# Surrogate-model predictions for known or invented materials (not first-principles results)

EuCl3·6H2O (space group P2/c) was studied in ML-HSE, where its predicted band gap Eg equals 2.84 eV.
Within ML-r²SCAN+rVV10 with HSE06 band edges, tetragonal Ba2HfS4 (001) contacted by hexagonal Zr2InN (0001) (remark: this method failed a lab check) is found to have a φBn of -1.02 eV.
hexagonal carbon (0001) grown on hexagonal molybdenum mononitride (11-20) was studied in ML-r²SCAN+rVV10 (remark: this method failed a lab check), where its work of separation equals 0.79 J m-2.
the rhodium (100)/1L-GaS contact was studied in ML-r²SCAN+rVV10 with HSE06 band edges (remark: this method failed a lab check), where its φBn equals 1.05 eV.
Within ML-r²SCAN, the monoclinic Sr4Ge3WO13(1 0 0) surface (space group P2/m) (from the bulk band edges) is found to have a VBM depth below vacuum of 6.84 eV.
Within ML-r²SCAN+rVV10, the orthorhombic Mg2CaTe2Se(0 1 0) surface (space group Cmc21) is found to have a surface energy of 0.48 J m-2.
P-3m1 MgBr2(0001) on P4/nmm Ba2OTe(001) was studied in ML-r²SCAN+rVV10 (remark: this method failed a lab check), where its work of separation equals 0.21 J m-2.
Within ML-r²SCAN+rVV10, C10H12N2O10Cu2 (space group P21/c) is found to have an effective mass of electrons of 12.1 m0.
The gallium vacancy (V_Ga) in tetragonal Ga2TeS2 (space group I41md) was studied in ML-r²SCAN+rVV10 with HSE06 band edges (remark: further charges may be stable), where its acceptor ionization energy (0/-) equals 0.92 eV.
tetragonal CdHgGa4S8 (space group P-4) was studied in ML-r²SCAN, where its effective mass of electrons equals 0.240 m0.
cubic boron phosphide (110) on cubic magnesium aluminate (100) was studied in ML-r²SCAN+rVV10 with HSE06 band edges, where its barrier height for holes going from BP to MgAl2O4 equals 3.92 eV.
monoclinic SiSe15O32 (space group Cm) was studied in ML-r²SCAN, where its optical dielectric constant calculated with r2SCAN equals 3.91.
Within ML-r²SCAN, monoclinic Sr3BiHoO6 (space group P21/c) (temperature: 300 K) is found to have a lattice thermal conductivity without isotope scattering of 2.64 W/(m K).
A neutral N vacancy in CaFeN4 (space group P-1) (N-rich) was studied in ML-r²SCAN, where its formation enthalpy equals 0.53 eV.
the InxGa1−xAs (x = 0.0625)–InxGa1−xP (x = 0.4375) heterointerface on GaP(001) was studied in ML-HSE06+SOC (remark: this method failed a lab check), where its barrier height for electrons going from In0.0625Ga0.9375As to In0.4375Ga0.5625P equals 0.05 eV.
Within ML-r²SCAN+rVV10 with HSE06 band edges, tetragonal palladium(II) selenide (001) contacted by tetragonal Ti4O5 (101) (remark: this method failed a lab check) is found to have a φBn of 0.20 eV.